* Cr5Ru4 in I4/m, (310) surface: ML-r2SCAN meta-GGA surface energy per unit area 2.48 J/m2
* Zn$_4$Ti$_3$O$_4$F$_{22}$ in P-1, triclinic: ML-r²SCAN+U+rVV10 modulus of rigidity 18.8 GPa